Sb$_5$O$_7$I (10$\bar{1}$2) [P$\bar{6}$2c, hexagonal] was studied in ML-DFT-r2SCAN, where its surface energy σ equals 0.27 J/m^2.

Al$_4$Ga$_2$IrLi [P4/mmm, tetragonal] was studied in ML-DFT-r2SCAN, where its ρ(300 K) equals 15.4 μΩ·cm.

Within ML-DFT-r2SCAN, MnSc$_7$Te$_2$AsS$_6$O$_2$ (01$\bar{2}$) [P$\bar{1}$, triclinic] is found to have a surface energy σ of 0.54 J/m^2.

Within ML-r2SCAN+rVV10, amorphous Ba52Ca48 oxide (remark: a learned potential made the glass) is found to have a density of 4.48 g/cm3.